Surrogate-model predictions

When the CaFe2O4-type SrIn2O4(100)/orthorhombic YCuS2(100) interface is calculated with ML-r²SCAN+rVV10, the work of separation is 1.24 J m-2.
We ran ML-r²SCAN+rVV10 on the CsCl-type NdHg(110)/orthorhombic Ni2Ge(100) interface and found that its work of separation is 2.58 J m-2.
We ran ML-r²SCAN+rVV10 on P42/mnm Ti2N(110) on Immm V3B4(001) and found that its work of separation is 5.2 J m-2.
When the 1T'-MoTe2(001)/cubic CdTe(111)A interface is calculated with ML-r²SCAN+rVV10 (remark: this method failed a lab check: work of separation), the work of separation is 0.27 J m-2.